Estimated by a model fitted to DFT

[ML-HSE06] zirconium(IV) silicate (I41/amd), (Sb_Si + Li_i) complex: binding energy (positive if they attract) (between neutral defects) = 2.65 eV
[surrogate HSE06] zinc-blende ZnSe (F-43m), interstitial Cu next to interstitial Cu: binding energy (positive if they attract) (Fermi level at the conduction band's bottom) = 0.81 eV
[ML-predicted HSE06] w-aluminium nitride, (Sn_Al + Ti_Al) complex: binding energy (positive if they attract) (Sn_Al(-1) + Ti_Al(-1) → Sn_Al–Ti_Al(-2)) = 0.23 eV
[ML-estimated HSE06] CuAu-type As2GaIn, (Ag_Ga + Sc_In) complex, ordered alloy: binding energy (positive if they attract) (Ag_Ga(-2) + Sc_In(0) → Ag_Ga–Sc_In(-2)) = -0.02 eV
[estimated HSE06] 2H-WS2 (P63/mmc), Si on W's site next to interstitial W: binding energy (positive if they attract) (Si_W(-2) + W_i(+2) → Si_W–W_i(0)) = 2.95 eV
[ML-estimated HSE06] wurtzite ZnO (P63mc), Ga on Zn's site next to interstitial F: binding energy (positive if they attract) (between neutral defects) = 2.57 eV
[ML-HSE06] diamond (carbon), (P_C + Na_i) complex: binding energy (positive if they attract) (Fermi level at mid-gap) = -1.38 eV
[ML-estimated HSE06] monoclinic HfO2 (P21/c), Cd on Hf's site next to Cd on Hf's site (remark: shallow levels aren't counted): transition level below conduction band (+1/0) = 5.42 eV
[surrogate HSE06] bixbyite diindium trioxide, (Ni_In + Ni_i) complex (remark: shallow levels aren't counted): transition level above valence band (+2/+1) = 0.35 eV
[ML-predicted HSE06] wurtzite gallium mononitride (P63mc), (Be_Ga + Sr_Ga) complex: binding energy (positive if they attract) (Fermi level at the valence band's top) = 1.4 eV
[ML-HSE06] 2H-moly disulfide, (Al_Mo + C_S) complex (remark: shallow levels aren't counted): transition level above valence band (-2/-3) = 1.26 eV
[ML-estimated HSE06] zinc-blende indium monophosphide (F-43m), (As_In + Cu_i) complex: binding energy (positive if they attract) (Fermi level at the conduction band's bottom) = 0.53 eV
[ML-predicted HSE06] periclase (magnesium monoxide), (Zr_Mg + Cr_i) complex (remark: shallow levels aren't counted): transition level above valence band (0/-1) = 6.43 eV
[ML-HSE06] cubic scandium sesquioxide (Ia-3), (C_O + Nb_Sc) complex (remark: shallow levels aren't counted): transition level above valence band (-1/-2) = 5.25 eV
[ML-predicted HSE06] 2H-tungsten(IV) selenide, (Ga_W + F_i) complex: binding energy (positive if they attract) (Fermi level at the conduction band's bottom) = -1.07 eV
[ML-estimated HSE06] zinc-blende gallium monophosphide, (Mn_Ga + Se_P) complex (remark: shallow levels aren't counted): transition level above valence band (+1/0) = 0.18 eV
[surrogate HSE06] monoclinic ZrO2 (P21/c), Be on Zr's site next to S on O's site (remark: shallow levels aren't counted): transition level above valence band (+2/0) = 2.34 eV
[ML-HSE06] zinc-blende GaAs (F-43m), C on Ga's site next to Zn on Ga's site: binding energy (positive if they attract) (Fermi level at the valence band's top) = 0.41 eV
[ML-predicted HSE06] cubic yttrium sesquioxide, (Mo_Y + V_O) complex (remark: shallow levels aren't counted): transition level above valence band (+4/+3) = 1.9 eV
[surrogate HSE06] argutite (germanium(IV) oxide), (Ca_Ge + Ga_Ge) complex (remark: shallow levels aren't counted): transition level above valence band (+1/0) = 0.39 eV
[ML-HSE06] zinc-blende cadmium(II) telluride (F-43m), (C_Cd + Cl_Te) complex: binding energy (positive if they attract) (between neutral defects) = 0.81 eV
[ML-estimated r2SCAN] orthorhombic yttrium(III) fluoride (Pnma), As diffusing interstitially, singly positive: migration barrier = 1.05 eV
[ML-HSE06] hafnium zirconate (Pc), (Ca_Zr + Re_Zr) complex, ordered alloy (remark: shallow levels aren't counted): transition level above valence band (-4/-5) = 5.4 eV
[ML-HSE06] 4H-carborundum (P63mc), (Be_Si + Zr_Si) complex: binding energy (positive if they attract) (Fermi level at the valence band's top) = 0.41 eV
[surrogate HSE06] rhombohedral lanthanum aluminium oxide, (Ga_Al + Nb_La) complex (remark: shallow levels aren't counted): transition level above valence band (+1/0) = 3.95 eV
[ML-HSE06] β-trisilicon tetranitride, (Ti_Si + Y_Si) complex: binding energy (positive if they attract) (Ti_Si(-2) + Y_Si(-1) → Ti_Si–Y_Si(-3)) = -0.87 eV
[surrogate HSE06] h-boron nitride (P63/mmc), (Sb_B + Cu_i) complex (remark: shallow levels aren't counted): transition level above valence band (+3/+1) = 1.26 eV
[ML-HSE06] cubic BAs (F-43m), Ag on B's site next to Mg on B's site: binding energy (positive if they attract) (Ag_B(+1) + Mg_B(-1) + h⁺ → Ag_B–Mg_B(+1)) = 0.67 eV
[surrogate HSE06] beta-gallium sesquioxide (C2/m), (Mo_Ga + Sc_Ga) complex (remark: shallow levels aren't counted): transition level below conduction band (+1/0) = 1.05 eV
[estimated HSE06] sinoite (disilicon dinitride oxide), (C_N + Cr_i) complex: binding energy (positive if they attract) (C_N(-1) + Cr_i(0) → C_N–Cr_i(-1)) = 0.46 eV
[estimated r2SCAN] rock-salt zirconium(III) nitride (Fm-3m), vacancy-mediated Re diffusion on the Zr sublattice: migration barrier = 3.97 eV
[surrogate HSE06] indium gallium zinc oxide (P2/m), (Cd_Zn + F_i) complex, ordered alloy: binding energy (positive if they attract) (Fermi level at mid-gap) = 0.26 eV